Estimates for ideal, clean interfaces

With ML-predicted r²SCAN+rVV10, we obtain for a Li (110)/PdCoO2 (01−11) (delafossite structure) stack (remark: this method has passed no lab check, and failed one on pairs that react) a work of separation of 3.5 J/m².
Calculations on a film of cubic NbRh3 (100) on TiSi2 (001) [Cmcm] with ML-predicted r²SCAN+rVV10 yield a work of separation of 4.5 J/m².
With ML-predicted r²SCAN+rVV10, we obtain for a film of cubic Al (111) on tetragonal SrO2 (001) (remark: this method failed a lab check: work of separation) a work of separation of 5.9 J/m².
With ML-predicted r²SCAN+rVV10, we obtain for Pm-3m ScPt(110) on Pm-3m TbHg(111) a work of separation of 2.3 J/m².
With ML-predicted r²SCAN+rVV10, we obtain for a Ca (111)/PbWO4 (101) (scheelite structure) stack (remark: this method failed a lab check: a work of adhesion's change between two substrates) a work of separation of 1.4 J/m².
With ML-predicted r²SCAN+rVV10, we obtain for a film of trigonal Ni2In3 (01-11) on rhombohedral NdAlO3 (11-20) (remark: this method failed a lab check: work of separation) a work of separation of 0.9 J/m².
Calculations on a film of cubic Au (110) on cubic YN (100) with ML-predicted r²SCAN+rVV10 (remark: this method failed a lab check: work of separation) yield a work of separation of 1.4 J/m².
Calculations on a film of cubic ScNi2 (111) on orthorhombic CrB4 (001) with ML-predicted r²SCAN+rVV10 yield a work of separation of 4.4 J/m².